{"compound": "V3Tb2Zn9", "space_group": "Immm", "method": "ML-DFT (r2SCAN)", "imaginary dielectric function ε_2 (interband only) at 1.5 eV": 27.0}
{"compound": "V8P7Se8N", "space_group": "P1", "method": "ML-r2SCAN+rVV10", "imaginary dielectric function ε_2 (interband only) at 1.5 eV": 13.8}
{"compound": "WNi7", "space_group": "Fm-3m", "method": "ML-DFT (r2SCAN)", "imaginary dielectric function ε_2 (interband only) at 1.5 eV": 45.0}
{"compound": "La5PtPo4", "space_group": "P-6", "method": "ML-DFT (r2SCAN)", "imaginary dielectric function ε_2 (interband only) at 1.5 eV": 6.08}
{"compound": "ZnCuTc3NiAu", "space_group": "P21/m", "method": "ML-DFT (r2SCAN)", "imaginary dielectric function ε_2 (interband only) at 1.5 eV": 42.0}
{"compound": "Rb3Zn4F12", "space_group": "Im-3m", "method": "ML-DFT (r2SCAN)", "imaginary dielectric function ε_2 (interband only) at 1.5 eV": 0.220}
{"compound": "Pr2Al3Sn3", "space_group": "Pmmm", "method": "ML-DFT (r2SCAN)", "imaginary dielectric function ε_2 (interband only) at 1.5 eV": 31.9}
{"compound": "Ba2Ce3ZnPdO7", "space_group": "R3m", "method": "ML-DFT (r2SCAN)", "imaginary dielectric function ε_2 (interband only) at 1.5 eV": 2.68}
{"compound": "Ti22Ni14Ir13Rh", "space_group": "Cmmm", "method": "ML-DFT (r2SCAN)", "imaginary dielectric function ε_2 (interband only) at 1.5 eV": 25.4}
{"compound": "CrPt2", "space_group": "Cmmm", "method": "ML-DFT (r2SCAN)", "imaginary dielectric function ε_2 (interband only) at 1.5 eV": 35.3}
{"compound": "Y6Sb5S", "space_group": "C2/m", "method": "ML-r2SCAN+rVV10", "imaginary dielectric function ε_2 (interband only) at 1.5 eV": 8.6}
{"compound": "YNiRu2C", "space_group": "P4/mmm", "method": "ML-DFT (r2SCAN)", "imaginary dielectric function ε_2 (interband only) at 1.5 eV": 23.3}
{"compound": "Ti2Ni9Ga", "space_group": "P4/mmm", "method": "ML-DFT (r2SCAN)", "imaginary dielectric function ε_2 (interband only) at 1.5 eV": 59.3}
{"compound": "GeBi2", "space_group": "P63/mmc", "method": "ML-DFT (r2SCAN)", "imaginary dielectric function ε_2 (interband only) at 1.5 eV": 34.9}
{"compound": "Ca2Ba6Ga3", "space_group": "P-62m", "method": "ML-DFT (r2SCAN)", "imaginary dielectric function ε_2 (interband only) at 1.5 eV": 17.9}
{"compound": "Zr2Zn2Ge3", "space_group": "Cmcm", "method": "ML-DFT (r2SCAN)", "imaginary dielectric function ε_2 (interband only) at 1.5 eV": 28.8}